Compound; Space group; Case; Functional; Remark; Result
iron(110)/polar orthorhombic hafnia-type hafnium oxide (100) stack; -; -; ML-r2SCAN+rVV10; this method failed a lab check; work of separation 1.90 J/m²
tantalum hemicarbide (0001)/hexagonal cadmium sulfide (10-10) interface; -; -; ML-r2SCAN+rVV10 with HSE06 band edges; this method failed a lab check; electron barrier 0.15 eV
SrxPb1−xHfO3 (x = 0.5)/lead hafnate heterojunction, (001) orientation, at the in-plane lattice constant of BaSn0.5Ge0.5O3; -; -; an ML model of a dielectric-dependent hybrid+SOC; this method failed a lab check; hole barrier from the first layer into the second 0.10 eV
orthorhombic Tl3AsSe4; Pnma, No. 62; T/K = 300; ML-r²SCAN; -; isotopically pure lattice thermal conductivity 0.259 W/(m K)